Rb<sub>6</sub>SrZnAg<sub>4</sub>F<sub>14</sub> in P2<sub>1</sub>/c was studied in ML-r²SCAN+U and HSE06, where its maximum polar LO phonon wavenumber equals 427 1/cm. Within ML-r²SCAN and r²SCAN+rVV10, CdBr<sub>2</sub> in P6<sub>3</sub>mc is found to have a maximum polar LO phonon wavenumber of 183 1/cm.